Surrogate-model predictions

[surrogate HSE06] wurtzite ZnO, Fe at a Zn site paired with S at an O site: binding energy (positive if they attract) (Fermi level at the valence band's top) = -0.06 eV
[estimated HSE06] diamond-cubic Ge (Fd-3m), nickel atom at an interstitial site beside a carbon atom occupying a germanium site: binding energy (positive if they attract) (Fermi level at the conduction band's bottom) = 0.21 eV
[ML-estimated r2SCAN] WSe2, In_int [+1], bulk 2H: activation energy for migration = 1.54 eV
[ML-HSE06] α-Al2O3, nearest-neighbor pair of a Na atom occupying an Al site and a Ge_Al substitution (remark: shallow levels aren't counted): +1/0 ionization level above the VBM = 0.88 eV